Estimated by a model fitted to DFT

We ran ML-predicted r²SCAN+rVV10 on R-3m Y2C(0001) on Pm-3m FeRh(100) and found that its interface separation energy is 3.47 J/m2.

We ran ML-predicted r²SCAN+rVV10 on the Fm3̄m NbN(100)/I4/mmm TiAl₃(001) interface and found that its interface separation energy is 2.33 J/m2.

When the P4/nmm BaHfN₂(001)/Fm3̄m RbF(100) interface is calculated with ML-predicted r²SCAN+rVV10, the interface separation energy is 0.83 J/m2.

When P6/mmm TaB2(10-12) on Fm-3m SrS(100) is calculated with ML-predicted r²SCAN+rVV10 (remark: this method failed a lab check: work of separation), the interface separation energy is 1.37 J/m2.

When the R3̄m Y₂C(101̄4)/C2/m TaSb₂(201̄) interface is calculated with ML-predicted r²SCAN+rVV10, the interface separation energy is 2.19 J/m2.

We ran ML-predicted r²SCAN+rVV10 on the P6₃/mmc Cr₂AlC(0001)/I4/mmm VNi₃(101) interface and found that its interface separation energy is 5.39 J/m2.

We ran ML-predicted r²SCAN+rVV10 on the Im3̄m Fe(110)/P2₁2₁2 Pd₇Se₄(100) interface and found that its interface separation energy is 2.97 J/m2.

When P4/mmm K2PtCl4(001) on F-43m BeS(110) is calculated with ML-predicted r²SCAN+rVV10, the interface separation energy is 0.16 J/m2.

When the P6/mmm LaGa₂(0001)/I4/m Nb₅Te₄(110) interface is calculated with ML-predicted r²SCAN+rVV10, the interface separation energy is 1.51 J/m2.

We ran ML-predicted r²SCAN+rVV10 on C2/m TaSb2(10-1) on Pnma Ni2Si(001) and found that its interface separation energy is 2.47 J/m2.

We ran ML-predicted r²SCAN+rVV10 on the P6₃/mmc Ta₂AlC(0001)/R3̄ CaSnO₃(0001) interface (remark: this method failed a lab check: work of separation) and found that its interface separation energy is 2.4 J/m2.

We ran ML-predicted r²SCAN+rVV10 on the I4₁/amd Mo₂N(001)/Pm3̄m Mg₃NF₃(100) interface (remark: this method failed a lab check: work of separation) and found that its interface separation energy is 2.36 J/m2.

When the Fm3̄m ZrN(100)/I4̄2d AgGaS₂(110) interface is calculated with ML-predicted r²SCAN+rVV10 (remark: this method failed a lab check: work of separation), the interface separation energy is 1.42 J/m2.

We ran ML-predicted r²SCAN+rVV10 on the P4₂/mnm CoGa₃(001)/Cmcm HfGe₂(010) interface and found that its interface separation energy is 2.84 J/m2.

We ran ML-predicted r²SCAN+rVV10 on the Cmcm TiSi₂(021)/I4̄2d CuAlSe₂(101) interface (remark: this method failed a lab check: work of separation) and found that its interface separation energy is 0.97 J/m2.

We ran ML-predicted r²SCAN+rVV10 on the interface between Cr(110) and ReB₂(112̄0) (remark: this method has passed no lab check, and failed one on pairs that react) and found that its work of interfacial separation per unit area is 4.88 J/m2.